Predictions of a model fitted to DFT (not calculations):

Calculations on Cs6PuRe2Pt3Br15 (Pm, #6) with ML-r²SCAN+rVV10 shifted to the HSE06 gap yield an onset of direct absorption at 10 per μm of 3.00 eV.
With ML-DFT-r2SCAN, we obtain for Mg2ZnWN4 (I-42m, #121) a largest longitudinal d of 2.3 pC/N.
Calculations on a cubic Co2MnSi(110)/orthorhombic AlGaN2(100) [wurtzite (11-20)] stack with ML-r²SCAN+rVV10 with HSE06 band edges (remark: this method failed a lab check) yield a hole barrier of 2.56 eV.
With ML-r²SCAN+rVV10 with HSE06 band edges, we obtain for magnesium on the germanium site in LiMgGeAs2P (I-42d, #122) (optimal growth conditions for forming the defect) (remark: further charges may be stable) a formation energy with Fermi level at valence band top (charge 0) of 2.09 eV.
Calculations on Mg3In2Te15Pd10 (P-1, #2) with ML-r²SCAN+rVV10 yield an interband ε2 (1 eV) of 24.3.
Calculations on Sn5TeS4 (130) (I4, #79) with ML-r²SCAN+rVV10 yield a predicted gap at face of 0.66 eV.
Calculations on Ba3V2S8 (Cc, #9) with ML-r²SCAN+rVV10 yield a volume of 25.8 Å³/atom.
With ML-DFT-r2SCAN, we obtain for KNd(CO3)2 (C2/c) a density of 3.61 g/cm³.
With ML-DFT-r2SCAN, we obtain for Ba4SiGeIr5Ru5 (Pmn21, #31) a mean interband ε2 from 800 to 2500 nm of 32.0.
Calculations on Bi5Te7I (20-1) (Cm, #8) (from the bulk band edges) with ML-DFT-HSE06 yield an electron affinity of 4.42 eV.
With ML-r²SCAN+rVV10, we obtain for amorphous Zn66W34 oxide (remark: a learned potential made the glass) a mean bond length of 1.930 Å.
Calculations on CoPdSe4 (P2/c) with ML-DFT-r2SCAN yield a longitudinal sound speed of 4.07 km/s.
With ML-DFT-r2SCAN, we obtain for PdCuAu3 (C2/m, #12) an absorption of a small sphere in water (700 to 1350 nm) of 4.80 μm²/μm³.
Calculations on Rb3Ag3Sb2 (R-3m, #166) with ML-r²SCAN shifted to the HSE06 gap + spin-orbit coupling yield a refractive index at 589 nm (along c) of 3.70.
With ML-DFT-r2SCAN, we obtain for Ti4Ga2In5 (P2/m, #10) a resistivity times mean free path of 39.7 ×10⁻¹⁶ Ω m².
Calculations on Al on Ti's site in Ti2N2S (P-3m1) (in the growth that favours it most) with ML-r²SCAN with HSE06 band edges (remark: further charges may be stable) yield a formation energy with Fermi level at valence band top (charge 0) of 1.63 eV.